{"compound": "calcium cadmium phosphide (Ca2CdP2)", "space_group": "No. 36", "method": "ML-r2SCAN + spin-orbit coupling", "spin-orbit-induced spin splitting in the valence band [meV]": 0.09}
{"compound": "C14H8Cl2N4", "space_group": "P21/c", "method": "ML-r2SCAN + spin-orbit coupling", "spin-orbit-induced spin splitting in the valence band [meV]": 0.00}
{"compound": "C3H2Cl3N3", "space_group": "No. 14", "method": "ML-r2SCAN + spin-orbit coupling", "spin-orbit-induced spin splitting in the valence band [meV]": 0.00}
{"compound": "Cs5KNa3H9", "space_group": "R-3m", "method": "ML-r2SCAN + spin-orbit coupling", "spin-orbit-induced spin splitting in the valence band [meV]": 0.00}
{"compound": "BiIClF", "space_group": "R3m", "method": "ML-r2SCAN + spin-orbit coupling", "spin-orbit-induced spin splitting in the valence band [meV]": 58.01}
{"compound": "AtIMg", "space_group": "No. 129", "method": "ML-r2SCAN + spin-orbit coupling", "spin-orbit-induced spin splitting in the valence band [meV]": 0.00}
{"compound": "francium sodium scandium iodide (Fr2NaScI6)", "space_group": "No. 166", "method": "ML-r2SCAN + spin-orbit coupling", "spin-orbit-induced spin splitting in the valence band [meV]": 0.00}
{"compound": "silver gallium iodide (AgGaI4)", "space_group": "No. 14", "method": "ML-r2SCAN + spin-orbit coupling", "spin-orbit-induced spin splitting in the valence band [meV]": 0.00}